Estimates from a network trained on simulations.

Within ML-r2SCAN shifted to the HSE06 gap, Mg$_3$In$_2$Si$_3$O$_{12}$ (P$\bar{1}$) is found to have a refractive index at long wavelengths of 1.7. Hf$_2$CoSb$_2$C$_2$O$_{11}$ (P$\bar{1}$) was studied in ML-r2SCAN+U+rVV10, where its magnetic moment equals 0.00 μB/atom. AgPdF6 (P-1) was studied in ML-r2SCAN and HSE06, where its strongest infrared line equals 569 cm-1. Within ML-r²SCAN, BaSr$_3$Co$_4$As$_4$Se$_2$ (Cm) is found to have an elastic constant (C13) of 36 GPa.